Surrogate-model predictions

Fm-3m CaO(100) on Pbcn Rh2O3(100) / ML-r2SCAN+rVV10 / work of separation: 1.19 J/m²